Predictions of a model fitted to DFT for known or invented materials (not simulated directly).

| compound | theory | remark | Schottky barrier height for electrons [eV] |
|---|---|---|---|
| rhombohedral Ni₃Se₂(101̄1)/trigonal CaMg₂Bi₂(0001) contact | ML-r2SCAN+rVV10 with HSE06 band edges | this method failed a lab check | 1.00 |
| hexagonal Mg(0001)/β-Li₃Sb(111) contact | ML-r2SCAN+rVV10 with HSE06 band edges | this method failed a lab check | 0.69 |
| Pnma NiSi(111) on I4/mmm SnF4(001) | ML-r2SCAN+rVV10 with HSE06 band edges | this method failed a lab check | 0.13 |
| CuAu-I-type MnPt(001)/orthorhombic SrSnO₃(010) contact | ML-r2SCAN+rVV10 with HSE06 band edges | this method failed a lab check | 0.30 |
| hexagonal Ti₂AlC(0001)/monoclinic MgV₂O₆(001) contact | ML-r2SCAN+rVV10 with HSE06 band edges | this method failed a lab check | 0.48 |
| hexagonal V₂AlC(0001)/rhombohedral AlF₃(101̄1) contact, lattice match 2 | ML-r2SCAN+rVV10 with HSE06 band edges | this method failed a lab check | 3.08 |
| tetragonal NbP(001)/monoclinic HfSe₃(001) contact | ML-r2SCAN+rVV10 with HSE06 band edges | this method failed a lab check | 0.03 |
| hexagonal WB₂(0001)/tetragonal Cu₂HgSiTe₄(001) contact | ML-r2SCAN+rVV10 with HSE06 band edges | this method failed a lab check | 0.37 |
| face-centered cubic Pt(100)/cubic IrP₃(110) contact | ML-r2SCAN+rVV10 with HSE06 band edges | this method failed a lab check | 1.07 |
| H-phase Ti₂AlN(0001)/cubic PbS(111) contact | ML-r2SCAN+rVV10 with HSE06 band edges | this method failed a lab check | -0.19 |
| tetragonal NbRu(111)/orthorhombic PbBi₂S₄(001) contact | ML-r2SCAN+rVV10 with HSE06 band edges | this method failed a lab check | -0.19 |
| orthorhombic Ni₂Si(100)/tetragonal MgSiAs₂(110) contact, lattice match 2 | ML-r2SCAN+rVV10 with HSE06 band edges | this method failed a lab check | 0.87 |
| Fm-3m Al(111) on I41/amd GdVO4(110) | ML-r2SCAN+rVV10 with HSE06 band edges | this method failed a lab check; 4f levels left out | 0.42 |
| P63mc MoN(11-20) on Pbcm CaNb2O4(010) | ML-r2SCAN+rVV10 with HSE06 band edges | this method failed a lab check | 1.94 |
| face-centered cubic Pt(110)/tetragonal AgGaSe₂(101) contact | ML-r2SCAN+rVV10 with HSE06 band edges | this method failed a lab check | 0.60 |
| orthorhombic TiSi(001)/cubic RbF(100) contact | ML-r2SCAN+rVV10 with HSE06 band edges | this method failed a lab check | 1.11 |